ML-r²SCAN predicts that Tb2PdNi6Al7Si2 [Cmmm] has a ρ(300 K) of 13.5 μΩ cm.